Estimates, from a fitted model

For each compound: ML-estimated static dielectric constant; ML-estimated volume per atom [Å³]; ML-estimated high-frequency dielectric constant; ML-estimated band gap [eV]
NdKNb2O7 is 52 14.35 4.2 3.6
Cr₂MnZnO₆ is 14.4 10.09 5.4 1.7
EuZrTaO6 (Pnma) is 29.0 12.74 4.5 3.6
Zr₃SnO₈ is 22.2 11.54 4.5 5.0
Na₂SrSe₂O₈ is 8.8 14.13 2.7 4.7
Ba₅Nb₂Sb₂S₁₅ is 20.7 26.3 6.3 1.9
Ca5Si2S2N10 is 12.8 14.14 4.6 3.4
Dy0.98Y0.02CoO3 is 16.3 10.31 5.9 1.5